Estimates for ideal, clean interfaces

Compound  Functional  Remark  Work of separation [J/m²]
Ir(111) on Ni2B(112) (CuAl2 structure)  ML-predicted r²SCAN+rVV10  this method has passed no lab check, and failed one on pairs that react  4.54
FeB-type TiB (101) with a trigonal Ni₂In₃ (0001) overlayer  ML-predicted r²SCAN+rVV10  -  3.1
trigonal SnSe₂ (0001) with a rhombohedral Bi (0001) overlayer  ML-predicted r²SCAN+rVV10  this method failed a lab check: work of separation  0.35
CuZn(110) on NaCl(110) (rock salt structure)  ML-predicted r²SCAN+rVV10  this method failed a lab check: a work of adhesion's change between two substrates  0.44
Pnma SrHfO3(001) on P42/mnm SnO2(110)  ML-predicted r²SCAN+rVV10  -  1.28
Pm-3m TiRu(110) on Pm-3m BaSnO3(110)  ML-predicted r²SCAN+rVV10  this method failed a lab check: work of separation  3.2
cubic CoAl₂O₄ (110) with an orthorhombic BiInO₃ (100) overlayer  ML-predicted r²SCAN+rVV10  -  2.67
Pt(001) on TaN-ended Ta2N(10−11) (ε-Fe2N structure)  ML-predicted r²SCAN+rVV10  this method has passed no lab check, and failed one on pairs that react  4.24